Predictions of a model fitted to DFT (not simulated directly).

ML-r²SCAN+rVV10 with HSE06 band edges predicts that the CdTe (111)B/Si (100) heterojunction has a valence band offset of the film with respect to the substrate of -0.4 eV.

ML-r²SCAN+rVV10 with HSE06 band edges predicts that the CaMg2Bi2 (0001)/SrTiO3 (110) heterojunction has a valence band offset of the film with respect to the substrate of 3.7 eV.

ML-r²SCAN+rVV10 with HSE06 band edges gives the Zn3Mo2O9 (001)/ε-GaSe (0001) heterojunction a valence band offset of the film with respect to the substrate of -1.7 eV.

ML-r²SCAN+rVV10 with HSE06 band edges predicts that the NdAlO3 (10-14)/Sc2O3 (100) heterojunction (remark: 4f levels left out) has a valence band offset of the film with respect to the substrate of 0.0 eV.